Machine-learning estimates, not calculations

Formula; Space group; System; Functional; Remark; Result
α-Al2O3; -; Fe on Al's site next to Y on Al's site; ML-predicted HSE06; shallow levels aren't counted; E(-1/-2) − E_VBM 7.35 eV
monoclinic HfO2; -; Y_Hf-Ni_i complex; ML-predicted HSE06; shallow levels aren't counted; energy of the 0/-1 transition above the valence band top 3.54 eV
diamond; -; In_C-Mg_C pair; ML-HSE06; shallow levels aren't counted; +1/0 level, VBM-referenced 0.85 eV
wurtzite AlN; P63mc; Y on the Al site beside S on the N site; estimated HSE06; shallow levels aren't counted; +1/0 charge-state transition energy above the VBM 5.04 eV